Surrogate-model predictions

formula & theory & remark & work of separation [J/m²] \\
\hline
Pnnm PtGe2(101) on Pm-3m ScRh3(100) & ML-r2SCAN+rVV10 & - & 3.81 \\
tetragonal NbTe$_4$(110) deposited on orthorhombic TaB(111) & ML-r2SCAN+rVV10 & - & 1.72 \\
F-43m BAs(110) on Fm-3m CdF2(111) & ML-r2SCAN+rVV10 & - & 1.52 \\
rhombohedral Ni$_3$S$_2$(01$\bar{1}$2) deposited on cubic ScPt(110) & ML-r2SCAN+rVV10 & - & 2.81 \\
cubic NiMnSb(100) deposited on tetragonal Ag$_2$BaGeS$_4$(001) & ML-r2SCAN+rVV10 & this method failed a lab check: work of separation & 1.5 \\
cubic ScPt(110) deposited on hexagonal CoSn(20$\bar{2}$1) & ML-r2SCAN+rVV10 & - & 2.39 \\
Ir(111) deposited on ThO$_2$(110) & ML-r2SCAN+rVV10 & this method failed a lab check: a work of adhesion's change between two substrates & 1.35 \\
trigonal HfS$_2$(0001) deposited on rhombohedral Sb$_2$Te$_2$Se(0001) & ML-r2SCAN+rVV10 & - & 0.25 \\
hexagonal C(0001) deposited on cubic RhSi(111) & ML-r2SCAN+rVV10 & - & 0.69 \\
P63/mmc Ru(0001) on P-3m1 Ba3MgNb2O9(11-20) & ML-r2SCAN+rVV10 & this method failed a lab check: work of separation & 1.47 \\
tetragonal Mo$_3$B$_2$(100) deposited on hexagonal Li$_3$N(10$\bar{1}$0) & ML-r2SCAN+rVV10 & this method failed a lab check: work of separation & 2.82 \\
cubic Au(111) deposited on cubic Ti$_2$C(100) & ML-r2SCAN+rVV10 & - & 2.75 \\
Pm-3m YbHg(110) on P21/m TaSe3(10-2) & ML-r2SCAN+rVV10 & - & 1.89 \\
F-43m CuCl(110) on F-43m AlP(110) & ML-r2SCAN+rVV10 & - & 1.36 \\
Ibam Ba2ZnAs2(010) on P63/mmc InGaO3(10-12) & ML-r2SCAN+rVV10 & - & 1.09 \\
Fe(110) deposited on rutile-structured SiO$_2$(100) & ML-r2SCAN+rVV10 & this method failed a lab check: a work of adhesion's change between two substrates & 0.87 \\